Estimates, from a fitted model

# ML-estimated average volume per atom [Å^3]; ML-estimated enthalpy of formation from the elements [eV per atom]
UH5SiNF5: 10.85 -2.01
Pu2GaH4C6SF3: 13.04 -1.04
ThAs<sub>2</sub>O<sub>7</sub>: 14.71 -2.30
Rb2ThFe3Se6: 27.5 -1.09
NaUPO<sub>5</sub>: 13.58 -3.05
Li<sub>2</sub>U<sub>3</sub>V<sub>2</sub>O<sub>15</sub>: 14.44 -2.89
YbIn4U: 25.5 -0.37
Al<sub>2</sub>NiU: 17.55 -0.46
Na<sub>3</sub>UO<sub>2</sub>F<sub>5</sub>: 13.97 -3.15
UAlB<sub>5</sub>O<sub>11</sub>F: 11.14 -2.98
ThAsAu: 22.7 -1.03
U<sub>5</sub>W<sub>3</sub>C<sub>8</sub>: 13.22 -0.40
NpP2H2TmO8: 12.36 -2.72
Cs<sub>2</sub>Th<sub>0.95</sub>Ti<sub>0.05</sub>N<sub>6</sub>O<sub>18</sub>: 15.04 -0.97
K<sub>4</sub>UCr<sub>3</sub>O<sub>14</sub>: 16.90 -2.25
USnSe: 24.7 -1.04